Surrogate-model predictions for materials that may not exist.

1. Pd₅Zr₂Ge₃ in Cmc2₁: ML-r2SCAN states at the Fermi level 0.47 per eV per atom
2. AgCu4Sb in F-43m: ML-r2SCAN states at the Fermi level 0.15 per eV per atom